ML estimates for known or invented materials (not first-principles results).

| Crystal | Functional | Remark | Interface separation energy [J/m2] |
|---|---|---|---|
| Cmcm ScSi(010) on C2/m As2Te3(001) | ML-r²SCAN+rVV10 | this method failed a lab check | 1.57 |
| triclinic Ca$_{2}$V$_{2}$O$_{7}$ (101)/tetragonal SnO$_{2}$ (100) | ML-r²SCAN+rVV10 | this method failed a lab check | 0.90 |
| P63/mmc Ti2AlN(0001) on P-3m1 Ge2Sb2Te5(0001) | ML-r²SCAN+rVV10 | this method failed a lab check | 2.31 |
| Pm-3m ScF3(110) on Fm-3m Cu(100), fit 2 | ML-r²SCAN+rVV10 | this method failed a lab check | 0.70 |
| rhombohedral AlF$_{3}$ (01-12)/cubic PbSe (100) | ML-r²SCAN+rVV10 | this method failed a lab check | 0.28 |
| Fm-3m BaS(100) on Pm-3m PrHg(110), fit 2 | ML-r²SCAN+rVV10 | this method failed a lab check | 0.83 |
| hexagonal GaN (10-10)/trigonal GaPO$_{4}$ (10-10), lattice match 2 | ML-r²SCAN+rVV10 | this method failed a lab check | 1.01 |
| cubic Ar (100)/cubic SrZrO$_{3}$ (100) | ML-r²SCAN+rVV10 | this method failed a lab check | 0.18 |
| antiferroelectric PbZrO$_{3}$ (100)/orthorhombic Rb$_{2}$PtS$_{2}$ (011), lattice match 2 | ML-r²SCAN+rVV10 | this method failed a lab check | 0.68 |
| cubic Y$_{2}$Ti$_{2}$O$_{7}$ (110)/orthorhombic GeS (001) | ML-r²SCAN+rVV10 | this method failed a lab check | 0.55 |
| tetragonal Ta$_{2}$Ni (101)/orthorhombic Ca$_{2}$Si (011) | ML-r²SCAN+rVV10 | this method failed a lab check | 2.62 |
| Fm-3m RbI(100) on Pmc21 AlGaN2(100) [wurtzite (11-20)] | ML-r²SCAN+rVV10 | this method failed a lab check | 0.45 |
| Fm-3m NaCl(100) on R-3c FeBO3(0001) | ML-r²SCAN+rVV10 | this method failed a lab check | 0.35 |
| D03 Fe$_{3}$Si (111)/cubic ZrO$_{2}$ (111), lattice match 2 | ML-r²SCAN+rVV10 | this method failed a lab check | 1.71 |
| orthorhombic Fe$_{3}$Al$_{2}$Si$_{4}$ (010)/face-centered cubic Th (111) | ML-r²SCAN+rVV10 | this method failed a lab check | 3.31 |
| P63/mmc BaAgSb(10-10) on R-3 ZnPtF6(01-12) | ML-r²SCAN+rVV10 | this method failed a lab check | 1.07 |